# Surrogate-model predictions (not simulated directly)

formula	functional	remark	static dielectric constant
melt-quenched amorphous Hf₀.₅₂W₀.₂₅Si₀.₂₃O₁.₇₂N₀.₃₅	ML-r²SCAN	a learned potential made the glass	13.9
melt-quenched amorphous Si₀.₄₉Al₀.₃₂B₀.₁₉O₀.₆₈N₀.₇₁	ML-r²SCAN	a learned potential made the glass	7.19
melt-quenched amorphous Na₂O-doped B₂O₃ (23 mol% Na₂O)	ML-r²SCAN	a learned potential made the glass	4.95
amorphous Al48Hf42Sr10 oxide	ML-r²SCAN	a learned potential made the glass	13.3
amorphous Sr82Y18 oxynitride with 30% N	ML-r²SCAN	a learned potential made the glass	16.4
melt-quenched amorphous Se₅₃Ge₃₆B₁₁	ML-r²SCAN	a learned potential made the glass	15.1
melt-quenched amorphous Ge₄₃Te₃₁Ta₁₄Se₁₂	ML-r²SCAN	a learned potential made the glass	23.9
melt-quenched amorphous ZrO₂-HfO₂-ZnO (34 mol% HfO₂ and 10 mol% ZnO, balance ZrO₂)	ML-r²SCAN	a learned potential made the glass	21.9
melt-quenched amorphous B₀.₃₅Lu₀.₃₃Si₀.₃₂O₀.₈N₀.₅₈	ML-r²SCAN	a learned potential made the glass	9.5
amorphous Ta52Ge36N12 oxide	ML-r²SCAN	a learned potential made the glass	12.6
amorphous Al50Si29Li21 oxynitride with 16% N	ML-r²SCAN	a learned potential made the glass	7.5
amorphous Ga72B18Zr10 oxide	ML-r²SCAN	a learned potential made the glass	10.9
amorphous Si54Co46 oxynitride with 18% N	ML-r²SCAN	a learned potential made the glass	7.6
melt-quenched amorphous In₂O₃-ZnO-SiO₂ (33.3 mol% In₂O₃ and 28 mol% SiO₂, balance ZnO)	ML-r²SCAN	a learned potential made the glass	12.5
melt-quenched amorphous Se₄₇Te₂₂As₁₈S₁₃	ML-r²SCAN	a learned potential made the glass	15.1
melt-quenched amorphous WO₃-Ga₂O₃-SnO₂-In₂O₃ (25.5 mol% SnO₂, 17.6 mol% Ga₂O₃ and 3.6 mol% In₂O₃, balance WO₃)	ML-r²SCAN	a learned potential made the glass	10.5